Q: What does ML-DFT-HSE06 give for Eu4Li3Na3O9 (Cm) (remark: without LO-TO splitting)?
A: The highest-frequency Γ mode without LO–TO splitting is 626 1/cm.

Task: estimate the ML-DFT-r2SCAN result for PoSiO4 (I41/amd) (T = 300 K).
Answer: isotopically pure lattice thermal conductivity 4.8 W/(m·K)

Task: estimate the ML-r2SCAN+U+rVV10 result for NbTi2H6F9 (P-1).
Answer: effective mass of holes 13.6 m₀

Task: estimate the ML-r2SCAN+rVV10 with HSE06 band edges result for Cu3Au(111) on top of B-type pentoxide-structured niobium pentoxide (111).
Answer: n-type Schottky barrier height 0.56 eV

Task: estimate the ML model of a dielectric-dependent hybrid with spin–orbit coupling result for the interface of SrSnxTi1−xO3 (x = 0.75) with potassium niobate, pseudomorphic on KTaO3(001) (remark: this method failed a lab check).
Answer: VBO (first layer relative to the second layer) -0.43 eV

Task: estimate the ML-r2SCAN+rVV10 result for MnMg9Sb6As2 (P21/c).
Answer: formation energy per atom -0.47 eV/atom

Q: What does ML-r2SCAN+U give for Ti2Ni2K2O7 (P-31m)?
A: The effective mass of holes is 4.8 m₀.

Q: What does an ML model of a dielectric-dependent hybrid with spin–orbit coupling give for the interface of calcium zirconate with Ba0.5Sr0.5Sn0.75Ge0.25O3, pseudomorphic on SrSnO3(001) (remark: this method failed a lab check)?
A: The CBO (second layer relative to the first layer) is -3.02 eV.

Task: estimate the ML model of a dielectric-dependent hybrid with spin–orbit coupling result for the interface of β-AlInxGa1−xO3 (x = 0.5) with β-(InxGa1−x)2O3 (x = 0.25), pseudomorphic on β-AlIn0.25Ga0.75O3(001) (remark: this method failed a lab check).
Answer: CBO (second layer relative to the first layer) -0.44 eV

Q: What does ML-RPBE give for CdInCu2 (110) (P4mm)?
A: The DFT-RPBE adsorption energy E_ads of O is 0.81 eV.

Q: What does ML-r2SCAN with HSE06 band edges give for the dinickel germanide/aluminum nitride (0001) contact (remark: this method failed a lab check)?
A: The n-type Schottky barrier height is 2.49 eV.

Task: estimate the ML-DFT-r2SCAN result for Al2GaTlS5 (Pna21).
Answer: bulk modulus 26.2 GPa